Output of a DFT surrogate for real and hypothetical materials

With ML-r²SCAN, we obtain for HfZr4Sb (space group C2/m) a v_m of 2.6 km/s.